# Estimates from a network trained on simulations for possibly hypothetical materials (not calculations)

With ML-r2SCAN+rVV10 with HSE06 band edges, we obtain for the P4_2/mnm IrO2(101)/Pnma Sr2Sn(001) interface (remark: this method failed a lab check) an electron barrier of 0.56 eV. With ML-r2SCAN+rVV10 with HSE06 band edges, we obtain for R-3m Sb(0001) on P63/mmc BN(0001) (remark: this method failed a lab check) an electron barrier of 2.91 eV. Calculations on the P6_3/mmc Hf(10-11)/P4mm PbTiO3(100) interface with ML-r2SCAN+rVV10 with HSE06 band edges (remark: this method failed a lab check) yield an electron barrier of 0.16 eV. Calculations on the Pa-3 CoS2(100)/Ibam SiSe2(110) interface with ML-r2SCAN+rVV10 with HSE06 band edges (remark: this method failed a lab check) yield an electron barrier of 0.77 eV. Calculations on P-3m1 SiTe2(0001) on Pnma SrHfO3(010) with ML-r2SCAN+rVV10 with HSE06 band edges (remark: this method failed a lab check) yield an electron barrier of 4.13 eV. Calculations on the I4/mcm Ta2Ni(110)/P2_1/c ZrO2(110) interface with ML-r2SCAN+rVV10 with HSE06 band edges (remark: this method failed a lab check) yield an electron barrier of 0.94 eV. With ML-r2SCAN+rVV10 with HSE06 band edges, we obtain for the Pm-3m ScPd3(110)/C2/c SrGa4O7(110) interface (remark: this method failed a lab check) an electron barrier of 0.58 eV. With ML-r2SCAN+rVV10 with HSE06 band edges, we obtain for the P6_3/mmc Hf(10-11)/I4_1/amd ScVO4(101) interface (remark: this method failed a lab check) an electron barrier of 0.20 eV. Calculations on the Pm-3m Ni3Si(100)/Cmc2_1 ZrGeTe4(010) interface with ML-r2SCAN+rVV10 with HSE06 band edges (remark: this method failed a lab check) yield an electron barrier of 0.29 eV. Calculations on the Fm-3m Cu(111)/Pmc2_1 ScAlN2(100) [wurtzite (11-20)] interface with ML-r2SCAN+rVV10 with HSE06 band edges (remark: this method failed a lab check) yield an electron barrier of 2.17 eV. With ML-r2SCAN+rVV10 with HSE06 band edges, we obtain for Cmcm NbB(010) on P63/mmc MoS2(0001) (remark: this method failed a lab check) an electron barrier of 0.56 eV. Calculations on Fm-3m InTe(100) on I-4 BAsO4(100) with ML-r2SCAN+rVV10 with HSE06 band edges (remark: this method failed a lab check) yield an electron barrier of 0.43 eV. Calculations on the P6_3/mcm Hf5Si3(10-10)/P4_2/mnm MgF2(110) interface with ML-r2SCAN+rVV10 with HSE06 band edges (remark: this method failed a lab check) yield an electron barrier of 2.03 eV. With ML-r2SCAN+rVV10 with HSE06 band edges, we obtain for Fd-3m YNi2(110) on F-43m BN(110) (remark: this method failed a lab check) an electron barrier of 2.84 eV. Calculations on Pnma Cr3C2(001) on I4/mmm SnF4(001), fit 2 with ML-r2SCAN+rVV10 with HSE06 band edges (remark: this method failed a lab check) yield an electron barrier of 0.12 eV. With ML-r2SCAN+rVV10 with HSE06 band edges, we obtain for the P6_3/mmc Mo2GaC(0001)/Fm-3m NaCl(100) interface, fit 2 (remark: this method failed a lab check) an electron barrier of 1.61 eV. With ML-r2SCAN+rVV10 with HSE06 band edges, we obtain for Fm-3m Ac(111) on R-3c TeO3(11-20) (remark: this method failed a lab check) an electron barrier of -0.24 eV. Calculations on the Fm-3m YB12(111)/Pm-3m BaSnO3(100) interface with ML-r2SCAN+rVV10 with HSE06 band edges (remark: this method failed a lab check) yield an electron barrier of -0.54 eV. With ML-r2SCAN+rVV10 with HSE06 band edges, we obtain for the Im-3m Nb(111)/F-43m GaP(110) interface (remark: this method failed a lab check) an electron barrier of 1.24 eV. With ML-r2SCAN+rVV10 with HSE06 band edges, we obtain for the I4_1/amd Mo2N(100)/P6_3/mmc LaSeF(0001) interface, fit 4 (remark: this method failed a lab check) an electron barrier of 0.11 eV. With ML-r2SCAN+rVV10 with HSE06 band edges, we obtain for the R-3m Bi(0001)/Fm-3m ZrO2(111) interface (remark: this method failed a lab check) an electron barrier of 1.16 eV. Calculations on the Fm-3m Ag(111)/P6_3/mmc BN(0001) interface with ML-r2SCAN+rVV10 with HSE06 band edges (remark: this method failed a lab check) yield an electron barrier of 2.55 eV. With ML-r2SCAN+rVV10 with HSE06 band edges, we obtain for I4/mcm Ta2Si(101) on P63mc CdSe(11-20), fit 4 (remark: this method failed a lab check) an electron barrier of -0.17 eV. With ML-r2SCAN+rVV10 with HSE06 band edges, we obtain for the P4/mmm TaRu(111)/P6_3/mmc InSe(0001) interface (remark: this method failed a lab check) an electron barrier of 0.67 eV.